Approximate values from a learned model for known or invented materials (not calculations):

compound & space group & system & method & remark & (0/−1) level relative to the valence band maximum [eV] \\
\hline
Bi2MgSe4 & R-3m & Mn on Mg's site & ML-DD-RSH-CAM & further charges may be stable & 1.28 \\